Estimates, from a fitted model

# ML-estimated lattice constant a [ångströms]; ML-estimated H_V [gigapascals]
Ce₀.₂La₀.₈CrGe₃ (P6₃/mmc), 7.05, 5.3
NiTeWS6 (P-421m), 6.52, 2.5
Nd₁₆Sn₁₀Au₃ (P6̄2m), 8.87, 3.0
NdPdSn₂ (P4/nmm), 4.758, 2.8
LaAg₁₃ (Fm3̄c), 9.56, 2.5
CsSn₀.₇Ge₀.₃Br₃ (Pm3̄m), 6.58, 0.70
Hg₃Br₂O₂ (I2₁3), 9.93, 0.79
DyCuGe (P6₃mc), 4.244, 3.6
Ti₄Sb₂O (Fd3̄m), 9.48, 6.3
Ta3CoS6 (P6322), 5.666, 6.7
NaInSn (F4̄3m), 6.057, 1.4
Ho₄SnNi (F4̄3m), 10.33, 3.7
YbPb₁.₇Sn₀.₃ (I4/mcm), 6.35, 1.1
CuTi₁.₃₅Mn₀.₆₅S₄ (Fd3̄m), 9.74, 2.9
TmCuSb₂ (P4/nmm), 4.218, 2.3
AsF₀.₂I₂.₈ (R3̄), 9.25, 0.64